Predictions of a model fitted to DFT for real and hypothetical materials (not calculations).

Formula  Space group  System  Functional  Remark  E_vac − E_VBM [eV]
Bi₂ZrO₅  No. 36  (310) surface plane  ML-GGA-PBEsol  -  6.20
indium sulfide (In₂S₃)  No. 8  (30-1) surface plane  ML-r2SCAN+rVV10  -  6.42
C₉H₆N₃O₇Tb  No. 2  (001) surface plane  ML-r²SCAN  4f levels left out  6.69
CuPt₂S₄  No. 10  (102) surface plane  ML-r2SCAN+rVV10  -  5.56
La₃SbS₆  No. 36  (110) surface plane  ML-r2SCAN+rVV10  -  5.17
Na₄MgF₆  No. 167  (11-20) surface plane  ML-r2SCAN+rVV10  -  7.25
CaV₂O(As₄O₁₃)(As₂O₇)  No. 12  (110) surface plane  ML-r²SCAN  -  8.47
Ra2ZrTiO6  Fm-3m  (210) surface  ML-r²SCAN  -  5.13
Ho₃MnSiS₇  No. 173  (10-10) surface plane  ML-r²SCAN  4f levels left out  4.75
CdSe₂  No. 205  (100) surface plane  ML-r²SCAN  -  5.08
NaCoAs₂O₇  No. 2  (011) surface plane  ML-r2SCAN+U  -  7.65
InScO₃  No. 62  (100) surface plane  ML-r²SCAN  -  6.47
W₃(OH)Cl₅  No. 15  (110) surface plane  ML-r²SCAN  -  6.15
NaLiSnWN₄  No. 82  (100) surface plane  ML-r2SCAN+rVV10  -  4.69
LaSc2Ge6BiTe12  C2/m  (110) surface  ML-r²SCAN  -  5.04
NaMg₂ICl₄  No. 2  (001) surface plane  ML-r2SCAN+rVV10  -  7.11